Estimated by a model fitted to DFT

Compound & System & Theory & Result \\
\hline
zinc-blende GaSb & Al at a site normally held by Ga paired with interstitial O at nearest-neighbour distance & ML-predicted HSE06 & binding energy (positive if they attract) (Al_Ga(0) + O_i(0) → Al_Ga–O_i(0)) 0.27 eV \\
hexagonal La2O3 & Ti substituting for La beside substitutional Ga on the O sublattice & ML-predicted HSE06 & charge-conserving binding energy for Ga_O(+3) + Ti_La(+1) → Ga_O–Ti_La(+4) 1.02 eV \\